Compound; Space group; Method; Electrical resistivity at 300 K [μΩ·cm]
ScNbRh2; P4/mmm; ML-r2SCAN meta-GGA; 23.5
LaPd8; I4/mmm; ML-r2SCAN meta-GGA; 18.0
Zr2MoW2; Fmmm; ML-r2SCAN meta-GGA; 21.8
SrCuAsPd3; Imm2; ML-r2SCAN meta-GGA; 29.0